{"compound": "Mn4Ni7Sn6", "space_group": "Im-3m, cubic", "method": "ML-DFT (r2SCAN)", "estimated band gap with spin-orbit coupling [eV]": 0.00}
{"compound": "Ho3AlZn3Co2Ru2", "space_group": "Pmm2, orthorhombic", "system": "(100) slab", "method": "ML-DFT (r2SCAN)", "tensile surface stress averaged over directions [N/m]": 1.35}
{"compound": "Fe2Pt8B", "space_group": "P4/mmm, tetragonal", "method": "ML-DFT (r2SCAN)", "reflectance (dip in reflectance) [%]": 62.5}
{"compound": "Ca4PdIn3", "space_group": "P-62m, hexagonal", "method": "ML-DFT (r2SCAN)", "absorption of a small sphere in water (400 to 700 nm) [μm²/μm³]": 30.1}
{"compound": "Ti6VTe2", "space_group": "P-62m, hexagonal", "method": "ML-DFT (r2SCAN)", "vibrational free energy (298 K) [meV/atom]": -11}
{"compound": "ThUAl6In3Cu8", "space_group": "C2/m", "method": "ML-DFT (r2SCAN)", "absorption of a small sphere in water (400 to 700 nm) [μm²/μm³]": 12.6}
{"compound": "Cs2Be3GeAs4", "space_group": "C222", "method": "ML-r2SCAN+rVV10", "distance to the next conduction band [eV]": 0.96}
{"compound": "RuTi4Te8", "space_group": "R-3m, rhombohedral", "method": "ML-r2SCAN+rVV10", "transverse sound speed [km/s]": 2.33}